# Approximate values from a learned model for real and hypothetical materials

With ML-HSEsol, we obtain for Ba2HfTe4 [P21/m] an estimated E_gap of 2.08 eV. With ML-r²SCAN, we obtain for Al3Ir4Rh [Im-3m] a rigidity modulus of 123 GPa.